Rough figures, taken from calculations and perturbed at random.

Our approximate r2SCAN estimate of the (2+/0) charge transition level above the VBM for the N-N pair (N_i–N_i) in m-HfO2 is about 0.7 eV.
According to approximate PBE0, the (2+/+) charge transition level above the VBM for the O-La pair (O_F–La_Ca) in CaF2 (Fm-3m) (remark: the host may rearrange around La_Ca–O_F(+2)) equals about 1.56 eV.
For reference, the approximate HSE06 (2+/+) charge transition level above the VBM for the Li-B pair (Li_Ga–B_Ga) in wurtzite GaN (remark: the host may rearrange around B_Ga–Li_Ga(+2); the host may rearrange around B_Ga–Li_Ga(+1)) is -0.30 eV.
Property: (3+/+) charge transition level above the VBM; system: the Zr-S pair (Zr_Ga–S_O) in monoclinic Ga2O3; approximate r2SCAN value: about 0.3 eV.
